Surrogate-model predictions

P on O's site next to interstitial H in anatase TiO2 (I41/amd) was studied in ML-estimated HSE06, where its binding energy (positive if they attract) (P_O(+7) + H_i(+1) → P_O–H_i(+8)) equals -0.3 eV.
Within ML-predicted HSE06, S_O-N_O in sinoite (disilicon dinitride oxide) is found to have a binding energy (positive if they attract) (N_O(+1) + S_O(+1) → N_O–S_O(+2)) of 1.2 eV.
Within ML-HSE06, V_O-La_Mg in rocksalt magnesia (remark: shallow levels aren't counted) is found to have a transition level above valence band (+2/+1) of 3.18 eV.
Interstitial Zr diffusion in zincblende gallium antimonide (q = +2) was studied in ML-estimated r2SCAN, where its migration barrier equals 1.54 eV.
F_i-Nb_Hf in monoclinic hafnia (P2_1/c, No. 14) was studied in ML-predicted HSE06 (remark: shallow levels aren't counted), where its transition level above valence band (+1/0) equals 0.9 eV.
Si on Zr's site next to interstitial Cu in monoclinic ZrO2 (P21/c) was studied in surrogate HSE06, where its binding energy (positive if they attract) (Si_Zr(+1) + Cu_i(+2) → Si_Zr–Cu_i(+3)) equals 0.85 eV.
O-vacancy-assisted migration of O-site Ga in zircon-type ZrSiO4 (q = -1) was studied in ML-estimated r2SCAN, where its migration barrier equals 3.6 eV.
Na_Zn-Mg_Zn in zinc telluride (F-43m, No. 216) was studied in ML-predicted HSE06, where its binding energy (positive if they attract) (Fermi level at mid-gap) equals 0.02 eV.
V_Al-As_N in wurtzite aluminum nitride was studied in ML-estimated HSE06, where its binding energy (positive if they attract) (Fermi level at mid-gap) equals 3.32 eV.
Within surrogate HSE06, Zn_Si-P_Si in 4H-silicon carbide (remark: shallow levels aren't counted) is found to have a transition level below conduction band (0/-1) of 2.46 eV.
Within ML-estimated HSE06, Cu_i-V_La in A-type lanthana is found to have a binding energy (positive if they attract) (v_La(-3) + Cu_i(+1) → v_La–Cu_i(-2)) of 1.7 eV.
C on In's site next to Se on As's site in CuAu-I ordered InGaAs2 (P-4m2) (an ordered alloy) was studied in surrogate HSE06, where its binding energy (positive if they attract) (between neutral defects) equals 0.08 eV.
Within surrogate HSE06, Si_i-H_i in diamond cubic silicon (Fd-3m, No. 227) is found to have a binding energy (positive if they attract) (Fermi level at mid-gap) of 2.35 eV.
Within ML-HSE06, a vacancy of O next to interstitial Na in alpha-quartz SiO2 (P3221) is found to have a binding energy (positive if they attract) (Fermi level at mid-gap) of -0.02 eV.
W_Ge-Ga_Ge in zincblende SiGe (chemically ordered alloy) was studied in estimated HSE06, where its binding energy (positive if they attract) (between neutral defects) equals 1.12 eV.
Within ML-estimated r2SCAN, Pd migration by the interstitial mechanism in SnO2 (P42/mnm) (rutile, charge +3) is found to have a migration barrier of 0.87 eV.
Sn on C's site next to interstitial vanadium (V, which isn't a vacancy) in C (Fd-3m) was studied in estimated HSE06, where its binding energy (positive if they attract) (Sn_C(0) + vanadium_i(+2) → Sn_C–vanadium_i(+2)) equals 0.66 eV.
Within ML-predicted r2SCAN, interstitial Hf diffusion in zincblende gallium(III) phosphide (q = +3) is found to have a migration barrier of 1.91 eV.
Within ML-r2SCAN, Si migration by the vacancy mechanism in Ge (Fd-3m) (diamond-cubic, on Ge's site, paired with a vacancy of Ge, charge -1) is found to have a migration barrier of 0.9 eV.
Li on In's site next to interstitial H in bixbyite In2O3 (Ia-3) was studied in ML-estimated HSE06 (remark: shallow levels aren't counted), where its transition level below conduction band (+2/+1) equals 2.39 eV.
Sr on Zn's site next to interstitial H in InGaZnO4 (P2/m) (an ordered alloy) was studied in estimated HSE06, where its binding energy (positive if they attract) (between neutral defects) equals 0.22 eV.
Within estimated HSE06, Si_N-Br_N in beta-silicon nitride is found to have a binding energy (positive if they attract) (Fermi level at the conduction band's bottom) of 0.06 eV.
Be_Sr-Ag_Sr in tetragonal STO (I4/mcm, No. 140) was studied in surrogate HSE06, where its binding energy (positive if they attract) (Ag_Sr(+1) + Be_Sr(+1) → Ag_Sr–Be_Sr(+2)) equals 0.29 eV.
Ge_Zr-Ag_Hf in HZO (Pc, No. 7) (chemically ordered alloy) was studied in estimated HSE06, where its binding energy (positive if they attract) (Fermi level at the host's own trapped hole's level) equals 0.36 eV.
Co_i-S_N in hexagonal gallium(III) nitride was studied in surrogate HSE06, where its binding energy (positive if they attract) (Fermi level at the conduction band's bottom) equals -0.55 eV.
Mn_i-Li_i in zincblende boron nitride was studied in ML-estimated HSE06, where its binding energy (positive if they attract) (Li_i(+1) + Mn_i(-1) → Li_i–Mn_i(0)) equals 2.05 eV.
Within ML-predicted r2SCAN, Cu migration by the interstitial mechanism in ZnO (P63mc) (wurtzite, charge +2) is found to have a migration barrier of 0.5 eV.
C on O's site next to O on Al's site in alpha-Al2O3 (R-3c) was studied in ML-predicted HSE06, where its binding energy (positive if they attract) (C_O(0) + O_Al(+1) → C_O–O_Al(+1)) equals 4.93 eV.
K_i-Mg_Ga in beta-gallium(III) oxide was studied in estimated HSE06 (remark: shallow levels aren't counted), where its transition level above valence band (+1/0) equals 0.46 eV.
Within surrogate HSE06, Al on Mo's site next to P on Mo's site in 2H-MoS2 (P63/mmc) (remark: shallow levels aren't counted) is found to have a transition level above valence band (-1/-2) of 0.53 eV.
V_O-W_Hf in hafnium orthosilicate (I4_1/amd, No. 141) was studied in ML-estimated HSE06 (remark: shallow levels aren't counted), where its transition level above valence band (-3/-4) equals 6.72 eV.
Within ML-HSE06, H_i-Co_i in cubic boron arsenide (F-43m, No. 216) is found to have a binding energy (positive if they attract) (between neutral defects) of 1.83 eV.